ML-HSE06 hybrid DFT predicts that orthorhombic AlLiNa2As2 (Pmma) has an estimated bandgap energy of 1.74 eV.
ML-HSE06 hybrid DFT predicts that triclinic Ti22MgAgO46 (P-1) has an estimated bandgap energy of 1.81 eV.
an ML model of an optimally tuned hybrid with spin-orbit coupling gives CsPbZrS3 (Cmcm) an estimated bandgap energy of 0.87 eV.
ML-HSE06 hybrid DFT gives BaTiN2 (I41/amd) an estimated bandgap energy of 1.63 eV.
ML-G0W0 with spin-orbit coupling predicts that C18H20N2 (P21/c) has an estimated bandgap energy of 5.13 eV.
ML-HSE06 hybrid DFT gives Mg2RhFeSb2 (P-4m2) an estimated bandgap energy of 0.00 eV.
ML-HSE06 hybrid DFT gives rhombohedral Ga3As2O8 (R-3m) an estimated bandgap energy of 0.05 eV.
ML-HSE06 hybrid DFT gives monoclinic Cd2CaAs2P4H6O21 (C2/c) an estimated bandgap energy of 5.85 eV.
ML-HSE06 hybrid DFT gives Sr8P5Br (I-4) an estimated bandgap energy of 2.22 eV.
ML-GW (G0W0@r2SCAN) gives Zn2H2O (P-3m1) an estimated bandgap energy of 3.83 eV.
ML-HSEsol gives FrCs3Rb2In2Cl12 (P3) an estimated bandgap energy of 4.93 eV.
ML-HSE06 hybrid DFT predicts that triclinic Bi3Cr2Ni3Co4O16 (P1) has an estimated bandgap energy of 2.34 eV.